Surrogate-model predictions

Task: estimate the surrogate DFT (r2SCAN) result for Cr$_{i}$ migration in YF$_{3}$ [Pnma, #62] (orthorhombic, doubly positive).
Answer: migration barrier 1.54 eV

Task: estimate the ML-predicted DFT (r2SCAN) result for C$_{i}$ migration in ZrSiO$_{4}$ [I4$_{1}$/amd, #141] (zircon-type, doubly negative).
Answer: migration barrier 1.29 eV

Task: estimate the estimated DFT (r2SCAN) result for Sc$_{i}$ migration in AlN [P6$_{3}$mc, #186] (wurtzite, triply positive).
Answer: migration barrier 1.73 eV

Task: estimate the surrogate DFT (r2SCAN) result for Ru$_{i}$ migration in ZnTe [F-43m, #216] (zinc-blende, singly positive).
Answer: migration barrier 0.81 eV

Q: What does estimated DFT (r2SCAN) give for interstitial vanadium diffusion in Cu$_{2}$O [Pn-3m, #224] (cuprite, net charge +5)?
A: The migration barrier is 1.13 eV.

Task: estimate the ML-DFT (r2SCAN) result for Mn$_{i}$ migration in Ga$_{2}$O$_{3}$ [C2/m, #12] (β-phase, singly positive).
Answer: migration barrier 0.32 eV

Task: estimate the ML-DFT (r2SCAN) result for V$_{Si}$-mediated Ta$_{Si}$ diffusion in Si [Fd-3m, #227] (diamond-cubic, net charge 0).
Answer: migration barrier 2.26 eV

Task: estimate the estimated DFT (r2SCAN) result for B$_{i}$ migration in GeO$_{2}$ [P3$_{1}$21, #152] (α-quartz, triply positive).
Answer: migration barrier 0.85 eV

Task: estimate the surrogate DFT (r2SCAN) result for interstitial vanadium diffusion in BAs [F-43m, #216] (zinc-blende, net charge 0).
Answer: migration barrier 2.64 eV

Task: estimate the ML-estimated DFT (r2SCAN) result for Ta migration by the interstitial mechanism in SiC [F-43m] (3C, charge 0).
Answer: migration barrier 1.56 eV

Q: What does ML-predicted DFT (r2SCAN) give for Mn migration by the vacancy mechanism in Sc2O3 [Ia-3] (bixbyite, on Sc's site, paired with a vacancy of Sc, charge -3)?
A: The migration barrier is 2.41 eV.

Task: estimate the ML-predicted DFT (r2SCAN) result for V$_{Si}$-mediated Zr$_{Si}$ diffusion in TiSi$_{2}$ [Fddd, #70] (C54).
Answer: migration barrier 1.59 eV

Task: estimate the ML-estimated DFT (r2SCAN) result for Ge migration by the interstitial mechanism in GaSb [F-43m] (zinc-blende, charge +2).
Answer: migration barrier 1.15 eV

Task: estimate the surrogate DFT (r2SCAN) result for S$_{i}$ migration in GaP [F-43m, #216] (zinc-blende, doubly positive).
Answer: migration barrier 1.4 eV

Q: What does ML-estimated hybrid DFT (HSE06) give for V$_{O}$-mediated As$_{O}$ diffusion in Y$_{2}$O$_{3}$ [Ia-3, #206] (bixbyite, singly negative)?
A: The migration barrier is 3.07 eV.

Task: estimate the ML-DFT (r2SCAN) result for Nb$_{i}$ migration in Ge [Fd-3m, #227] (diamond-cubic, net charge 0).
Answer: migration barrier 1.55 eV

Q: What does ML-estimated hybrid DFT (HSE06) give for Ta$_{i}$ migration in SnO [P4/nmm, #129] (tetragonal, net charge +5)?
A: The migration barrier is 1.41 eV.

Task: estimate the ML-hybrid DFT (HSE06) result for Zr migration by the interstitial mechanism in SnO2 [P42/mnm] (rutile, charge +2).
Answer: migration barrier 1.59 eV

Task: estimate the surrogate DFT (r2SCAN) result for Ru$_{i}$ migration in Si$_{2}$N$_{2}$O [Cmc2$_{1}$, #36] (orthorhombic, singly positive).
Answer: migration barrier 0.65 eV

Task: estimate the ML-predicted hybrid DFT (HSE06) result for Se$_{i}$ migration in MgO [Fm-3m, #225] (rock-salt, doubly positive).
Answer: migration barrier 1.33 eV

Task: estimate the surrogate hybrid DFT (HSE06) result for Cr migration by the interstitial mechanism in HfO2 [Pca21] (polar orthorhombic, charge +1).
Answer: migration barrier 2.4 eV

Q: What does ML-predicted DFT (r2SCAN) give for V$_{C}$-mediated Bi$_{C}$ diffusion in TiC [Fm-3m, #225] (rock-salt)?
A: The migration barrier is 5.22 eV.

Task: estimate the surrogate DFT (r2SCAN) result for V$_{O}$-mediated Se$_{O}$ diffusion in SiO$_{2}$ [P3$_{2}$21, #154] (α-quartz, doubly positive).
Answer: migration barrier 3.83 eV

Task: estimate the surrogate DFT (r2SCAN) result for B$_{i}$ migration in ZrO$_{2}$ [P2$_{1}$/c, #14] (monoclinic, singly negative).
Answer: migration barrier 1.67 eV